ML estimates for real and hypothetical materials (not simulated directly)

crystal; space group; case; theory; remark; result
K3Cu2HCl2F8; P1; -; ML-DFT-r2SCAN; -; hole effective mass 5.7 m0
Mg2TiO4; Cmmm; temperature: 300; ML-r2SCAN+rVV10; -; Tr(κ_L)/3 of the isotopically pure material at room temperature (BTE, r2SCAN functional) 13.9 W/m·K
Sr2CdS3; P-3m1; Zr replacing Sr; ML-r2SCAN+rVV10 with HSE06 band edges; further charges may be stable; (+/0) defect level above the top of the valence band 2.69 eV
ZnCd4Te5; R3m; neutral Te-site vacancy, Te-rich; ML-r2SCAN+rVV10; -; E_form 2.54 eV